Machine-learning estimates, not calculations

According to estimated r²SCAN+rVV10, I4/mcm Ta2Si(112) on R-3c Fe2O3(0001) (remark: this method failed a lab check: work of separation) has a work of separation of 3.54 J/m². At the estimated r²SCAN+rVV10 level, P6322 Ni3N(10-11) grown on P-31m Ta2N(11-2-1) shows a work of separation of 4.66 J/m². At the estimated r²SCAN+rVV10 level, Pm-3m MgPd(110) on P-62m Pd2Si(10-10) shows a work of separation of 2.78 J/m². According to estimated r²SCAN+rVV10, Pm-3m LuPd(110) grown on I-42d CuAlSe2(110) (remark: this method failed a lab check: work of separation) has a work of separation of 1.59 J/m². At the estimated r²SCAN+rVV10 level, P6/mmm MgB2(10-10) grown on Cmcm CaTi2O4(010) shows a work of separation of 3.51 J/m². At the estimated r²SCAN+rVV10 level, R-3 Pd20Te7(01-12) on Pm-3m TbMg(100) shows a work of separation of 3.38 J/m². According to estimated r²SCAN+rVV10, P42/mnm IrO2(100) grown on F-43m BP(110) (remark: this method failed a lab check: work of separation) has a work of separation of 5.66 J/m². At the estimated r²SCAN+rVV10 level, Al(111) on ZnF2(100) (remark: this method has passed no lab check, and failed one on pairs that react) shows a work of separation of 0.95 J/m².